Machine-learning estimates, not calculations

[ML-estimated DFT (r2SCAN)] gallium nitride, Cr_i migration, q=+2: migration barrier = 1.72 eV
[ML-hybrid DFT (HSE06)] 4H-SiC in P63mc, P on Si's site next to Sn on C's site (remark: shallow levels aren't counted): transition level ε(2+/+) measured down from the CBM = 2.99 eV
[ML-predicted hybrid DFT (HSE06)] alpha-alumina in #167, P substituting for Al complexed with Zr substituting for Al (P_Al–Zr_Al): pair binding energy (P_Al^2- + Zr_Al^0 -> (P_Al–Zr_Al)^2-, isolated defects minus complex) = 1.82 eV
[estimated hybrid DFT (HSE06)] HfZrO4 in Pc, vacancy of O next to interstitial Co, an ordered alloy (remark: shallow levels aren't counted): transition level ε(5+/4+) measured from the VBM = 1.34 eV
[ML-hybrid DFT (HSE06)] o-hafnium oxide in #29, La substituting for Hf complexed with interstitial F (La_Hf–F_i) (remark: shallow levels aren't counted): transition level ε(2+/+) measured from the VBM = 0.37 eV
[ML-hybrid DFT (HSE06)] α-quartz silica in #154, Si monovacancy complexed with interstitial F (V_Si–F_i): pair binding energy (V_Si^0 + F_i^0 -> (V_Si–F_i)^0, isolated defects minus complex) = 2.23 eV
[ML-predicted hybrid DFT (HSE06)] β-gallium oxide in #12, W substituting for Ga complexed with interstitial Co (W_Ga–Co_i): pair binding energy (W_Ga^2+ + Co_i^2+ -> (W_Ga–Co_i)^4+, isolated defects minus complex) = -1.41 eV